Properties predicted by machine learning for real and hypothetical materials (not calculations)

When Pmn21 Cu2ZnSiS4(010) on P-3m1 SrMg2As2(0001) is calculated with ML-r2SCAN+rVV10 with HSE06 band edges, the valence band step from SrMg2As2 to Cu2ZnSiS4 is -1.1 eV.

We ran ML-r2SCAN+rVV10 on N20H15FrO3S [#4] and found that its predicted band gap is 4.2 eV.

When Li2YWO4(PO4) [#73] is calculated with ML-r2SCAN, the effective mass of electrons is 5 mₑ.

We ran ML-r2SCAN+U and HSE06 on La6Cu6Si6Hg6O37 [#1] and found that its high-frequency relative permittivity is 5.1.

We ran ML-PBEsol on CuPo4Te6Au [P4mm] and found that its intrinsic resistivity at 300 K is 47 uOhm cm.

When Ni4ZnO5 [#166] is calculated with ML-HSE06, the predicted band gap is 4.0 eV.

When C16H11N2OP [#2] is calculated with ML-HSE06, the predicted band gap is 3.6 eV.

When titanium dissolved at low concentration in hafnium [#194] is calculated with ML-r2SCAN, the heat of solution with respect to the pure elemental solute is 0.2 eV.

We ran ML-HSE06 on CeMgNd4V6O24 [#2] (remark: 4f levels left out) and found that its predicted band gap is 3.5 eV.

We ran ML-r2SCAN on Rb7Be2Sn10H [#1] and found that its shear modulus is 8 GPa.

We ran ML-r2SCAN on HfTaON [#123] and found that its shear modulus is 130 GPa.

We ran ML-r2SCAN with HSE06 band edges on HfGa3 in contact with Ga2AsP (001) (remark: this method failed a lab check) and found that its electron barrier height is 1.0 eV.

We ran ML-r2SCAN+U+rVV10 on Rb2CdVCl6 [#164] and found that its effective mass of electrons is 0.6 mₑ.

We ran ML-r2SCAN+rVV10 with HSE06 band edges on P-3m1 HfSe2(0001) on P213 FeGe(100) and found that its valence band step from FeGe to HfSe2 is -0.2 eV.

We ran ML-r2SCAN+rVV10 on Li8I7Br [#87] and found that its mh* is 1.5 mₑ.

When Bi3GaO6 [Cmc21] is calculated with ML-r2SCAN, the ε_elec from r2SCAN is 5.6.